Calculated results with some random noise added

Q: What does approximate r2SCAN give for Br_i, q = +1 in Ge [Fd-3m] (diamond-cubic)?
A: The migration barrier (in all three dimensions) is 2.21 eV.

Q: What does approximate r2SCAN give for Ag_i, q = +1 in rhombohedral LiTaO3?
A: The diffusion barrier (in all three dimensions) is 2.19 eV.

Q: What does approximate HSE06 give for the +1 state of interstitial Co in SiGe [F-43m] (ordered zinc-blende, unpaired electrons: 2)?
A: The migration barrier (in all three dimensions) is 0.78 eV.

Task: estimate the approximate HSE06 result for Sb in interstitial configuration carrying total charge -1 in hafnon, HfSiO4.
Answer: migration enthalpy (along [0 0 1]) 0.16 eV

Q: What does approximate r2SCAN give for interstitial He diffusion in AlAs [F-43m] (zinc-blende, charge 0)?
A: The migration barrier (in all three dimensions) is 0.5 eV.

Q: What does approximate r2SCAN give for Ag interstitial, q = +1 in MgO [Fm-3m] (rock-salt)?
A: The long-range migration barrier (in all three dimensions) is 0.07 eV.

Task: estimate the approximate r2SCAN result for the N interstitial carrying total charge -3 in ZrO2 [P42/nmc] (tetragonal) (remark: With this defect the whole of the smaller supercell can distort from the tetragonal structure, and fall in r2SCAN by 1.6 eV; The lowest form's or the saddle's largest moves, in the smaller cell and then in HSE06, add up to over 0.8 Å, so HSE06's value is less sure).
Answer: kinetic barrier to long-range diffusion (in all three dimensions) 0.75 eV

Task: estimate the approximate r2SCAN result for the +2 state of Ru interstitial in Sc2O3 (bixbyite) (remark: At the highest saddle the closed shell isn't the lowest electronic state; If the spin changes on the way, to 2 unpaired electrons, the barrier in r2SCAN could be as low as 3.01 eV; If the spin changes on the way, to 2 unpaired electrons, the barrier in HSE06 could be as low as 3.08 eV).
Answer: long-range migration barrier (in all three dimensions) 3.78 eV

Task: estimate the approximate r2SCAN result for F_int(+1) in C (diamond-cubic) (remark: The program warned of excitonic_instability at the lowest form or on the highest hop, so an electronic state may not be the lowest; At the highest saddle the closed shell isn't the lowest electronic state; If the spin changes on the way, to 2 unpaired electrons, the barrier in HSE06 could be as low as 4.49 eV).
Answer: migration enthalpy (in all three dimensions) 4.74 eV

Task: estimate the approximate r2SCAN result for interstitial Ni in the 0 charge state in AlN (wurtzite).
Answer: migration energy (within the (0 0 1) plane) 0.55 eV

Task: estimate the approximate HSE06 result for Si interstitial in the +2 charge state in zinc-blende GaAs.
Answer: kinetic barrier to long-range diffusion (in all three dimensions) 0.84 eV

Q: What does approximate r2SCAN give for K(i) with charge +1 in litharge-type SnO?
A: The rate-limiting migration barrier (within the (0 0 1) plane) is 0.53 eV.